ML estimates (not calculations).

We ran ML-r²SCAN on KRb3Sc4O8 (space group Cmcm) and found that its shear modulus of elasticity is 46.9 GPa.